Calculated results with some random noise added

At the approximate HSE06 level, a Ti_Hf substitution beside F on the O site in HfSiO4 [I41/amd] shows a binding energy of the complex formed via F_O(+1) + Ti_Hf(-1) → F_O–Ti_Hf(0) of 1.13 eV.